monolayer ZrS₃ on a Ga (010) electrode
functional: ML-r²SCAN+rVV10 with HSE06 band edges
remark: this method failed a lab check
n-type SBH: 0.1 eV